Neural-network predictions (not first-principles results).

compound & theory & remark & separation work [J/m2] \\
\hline
bilayer TaMn2Te3 & ML-r2SCAN+rVV10 & this method failed a lab check & 0.333 \\
bilayer Li2WSe4 & ML-r2SCAN+rVV10 & this method failed a lab check & 0.205 \\
TaRuTe4 (2L) & ML-r2SCAN+rVV10 & this method failed a lab check & 0.365 \\
bilayer NbTe2I2 & ML-r2SCAN+rVV10 & this method failed a lab check & 0.238 \\